Crystal  Symmetry  Theory  Plasma frequency [eV]
LiNiGa2  P63/m, hexagonal  ML-r2SCAN+rVV10  4.62